Surrogate-model predictions

* P6/mmm ThNi2(0001) on Fd-3m SrPd2(111): ML-estimated r2SCAN+rVV10 work of separation 2.57 J/m²
* LaS (100)/AgAlS2 (101) interface: ML-estimated r2SCAN+rVV10 (remark: this method failed a lab check: work of separation) work of separation 1.13 J/m²
* Ta5Si3 (101)/TbMg (110) interface: ML-estimated r2SCAN+rVV10 work of separation 2.67 J/m²
* NiAl (110)/GaN (11−20) stack: ML-estimated r2SCAN+rVV10 (remark: this method failed its lab check) work of separation 1.63 J/m²
* Fe (110)/polar orthorhombic hafnia-structured HfO2 (100) stack: ML-estimated r2SCAN+rVV10 (remark: this method failed a lab check: a work of adhesion's change between two substrates) work of separation 1.76 J/m²
* Fe (110)/NiSb (10-10) interface: ML-estimated r2SCAN+rVV10 work of separation 2.33 J/m²
* P42/mnm V8N(100) on F-43m InP(100): ML-estimated r2SCAN+rVV10 (remark: this method failed a lab check: work of separation) work of separation 3.49 J/m²
* Au (111)/NbGa3 (001) interface: ML-estimated r2SCAN+rVV10 work of separation 2.58 J/m²
* BaMoO3 (100)/TiSi2 (010) [Fddd] interface: ML-estimated r2SCAN+rVV10 work of separation 2.44 J/m²
* Mg (0001)/Ir (111) interface: ML-estimated r2SCAN+rVV10 work of separation 3.56 J/m²
* Cmcm NiB(110) on Fd-3m C(110): ML-estimated r2SCAN+rVV10 (remark: this method failed a lab check: work of separation) work of separation 4.33 J/m²
* Rh (110)/CuBS2 (101) interface: ML-estimated r2SCAN+rVV10 (remark: this method failed a lab check: work of separation) work of separation 2.35 J/m²
* CaHBr (001)/NaLuS2 (0001) interface: ML-estimated r2SCAN+rVV10 work of separation 0.19 J/m²
* NdSb (100)/Ti3SiC2 (10-12) interface: ML-estimated r2SCAN+rVV10 work of separation 1.56 J/m²
* Nb4AlC3 (0001)/β-W (100) interface: ML-estimated r2SCAN+rVV10 work of separation 5.28 J/m²
* Cmcm DyCl3(001) on R-3m NaInSe2(10-14): ML-estimated r2SCAN+rVV10 work of separation 0.26 J/m²